Estimated by a model fitted to DFT

Task: estimate the surrogate HSE06 result for a nearest-neighbor pair of a Zn_Ge substitution and substitutional Nb on the Ge sublattice in rutile GeO2.
Answer: binding energy for Nb_Ge(+1) + Zn_Ge(-2) → Nb_Ge–Zn_Ge(-1) 1.27 eV

Q: What does estimated HSE06 give for C at a site normally held by O in the first coordination shell of a vacant Zn site in wurtzite ZnO (remark: shallow levels aren't counted)?
A: The transition level above valence band (+2/0) is 1.56 eV.

Task: estimate the estimated HSE06 result for Ag on Ga's site next to interstitial H in monoclinic Ga2O3.
Answer: neutral binding energy 3.67 eV

Q: What does ML-predicted HSE06 give for a complex of carbon in place of one zirconium atom and substitutional indium on the zirconium sublattice in monoclinic ZrO2?
A: The neutral-state association energy is 0.91 eV.

Task: estimate the ML-estimated HSE06 result for Mg on Ge's site next to Sb on Ge's site in diamond-cubic Ge in Fd-3m.
Answer: binding energy with the Fermi level at mid-gap 0.81 eV

Q: What does surrogate HSE06 give for interstitial Fe next to interstitial K in wurtzite AlN in P63mc?
A: The stabilization energy of the pair in Fe_i(+1) + K_i(+1) → Fe_i–K_i(+2) is -0.34 eV.

Q: What does ML-predicted HSE06 give for an indium atom occupying a gallium site next to strontium on the gallium site in wurtzite GaN in P63mc (remark: shallow levels aren't counted)?
A: The energy of the +1/0 transition above the valence band top is 0.27 eV.

Q: What does surrogate HSE06 give for Nb occupying one Al site paired with Re substituting for Al at nearest-neighbour distance in θ-Al2O3 (remark: shallow levels aren't counted)?
A: The -1/-2 level, VBM-referenced is 6.38 eV.

Task: estimate the ML-predicted HSE06 result for a nearest-neighbor pair of a C atom at an interstitial site and Cd substituting for Si in 4H-SiC in P63mc (remark: shallow levels aren't counted).
Answer: E_C − ε(+2/+1) 2.75 eV

Task: estimate the surrogate HSE06 result for the H_i-Li_i complex in bixbyite Y2O3.
Answer: binding energy (attraction positive) for H_i(-1) + Li_i(+1) → H_i–Li_i(0) 0.47 eV

Q: What does ML-estimated HSE06 give for the Hf_Si-Sn_Si complex in β-Si3N4 (remark: shallow levels aren't counted)?
A: The transition level above valence band (0/-2) is 3.99 eV.

Task: estimate the estimated HSE06 result for Be on Ga's site next to Ti on Ga's site in zinc-blende GaAs.
Answer: fixed-charge binding energy for Be_Ga(-1) + Ti_Ga(+1) → Be_Ga–Ti_Ga(0) 0.28 eV

Q: What does ML-predicted r2SCAN give for interstitially diffusing Mo in the +2 charge state in tetragonal SrTiO3?
A: The migration barrier is 1.98 eV.

Q: What does surrogate r2SCAN give for Be migration by the interstitial mechanism in C in Fd-3m (diamond-cubic, charge +2)?
A: The diffusion barrier is 1.12 eV.

Q: What does ML-estimated HSE06 give for a nearest-neighbor pair of substitutional Zn on the Ca sublattice and an O atom occupying a F site in CaF2 in Fm-3m?
A: The binding energy, neutral complex from neutral partners is 0.64 eV.

Q: What does ML-predicted HSE06 give for a complex of interstitial chromium and interstitial copper in α-quartz SiO2 (remark: shallow levels aren't counted)?
A: The transition level for +2/+1 relative to the VBM is 3.24 eV.